{"formula": "film of Re(0001) on Ta3N5(110)", "xc": "ML-r2SCAN+rVV10 with HSE06 band edges", "electron barrier height [eV]": 0.42}
{"formula": "(100)-oriented Ru4AlPd3 surface", "sg": "Pmmm, #47", "xc": "ML-RPBE", "RPBE ΔE_ads(*S) [eV]": -1.80}
{"formula": "amorphous Si55Ca25Al20 oxynitride with 37% N", "xc": "ML-r2SCAN meta-GGA", "remark": "a learned potential made the glass", "estimated band gap including tail states [eV]": 3.42}
{"formula": "interface of In0.1875Ga0.8125As0.6875P0.3125 with ZnS0.375Se0.625 grown on Ge(001)", "xc": "ML-HSE06+SOC", "remark": "this method failed a lab check", "valence band discontinuity ΔE_v (positive if higher in the first layer) [eV]": 0.89}